Estimated by a model fitted to DFT

## zinc-blende GaAs (space group F-43m), nearest-neighbour configuration of substitutional Ca on the Ga site and the Ba_Ga substitutional defect
ML-HSE06 results
binding energy associated with Ba_Ga(-1) + Ca_Ga(-1) → Ba_Ga–Ca_Ga(-2): -0.18 eV

## rutile GeO2 (space group P42/mnm), nearest-neighbour pair of a single N atom replacing O and Fe substituting for Ge
ML-predicted HSE06 results
charge-conserving binding energy for Fe_Ge(+1) + N_O(+3) → Fe_Ge–N_O(+4): 1.25 eV

## hexagonal GaN, nearest-neighbor pair of a Mn atom occupying a Ga site and a Mn_Ga substitution
ML-estimated HSE06 results
fixed-charge binding energy (q = -2): -0.23 eV

## bixbyite In2O3, nearest-neighbor pair of substitutional Si on the In sublattice and a Sc atom occupying an In site
estimated HSE06 results
remark: shallow levels aren't counted
transition level above valence band (+2/+1): 0.52 eV